| Compound | Symmetry | Case | Method | Ionization potential (IP) [eV] |
|---|---|---|---|---|
| LiY2Al7C7 | P-6m2 | (0001) surface | ML-DFT-r2SCAN | 2.27 |
| CoGe4K3 | Pmmn, no. 59 | (201) surface plane | ML-DFT-r2SCAN | 2.38 |
| La2Se5Zr | Pnma, no. 62 | (110) surface plane | ML-r²SCAN+rVV10 | 5.28 |
| Ga2InSe4 | Imm2, no. 44 | (011) surface plane | ML-DFT-r2SCAN | 5.87 |
| Ac3O6Sc | Cmc21, no. 36 | (110) surface plane | ML-DFT-r2SCAN | 4.49 |
| Te2BrCl | C2/m | (001) surface | ML-r²SCAN+rVV10 | 6.66 |
| Sr2Zn2PbF11 | Pna21 | (100) surface | ML-DFT-r2SCAN | 7.37 |
| Be4CuIn2LiSe2Te6 | P-1, no. 2 | (1-13) surface plane | ML-r²SCAN+rVV10 | 5.34 |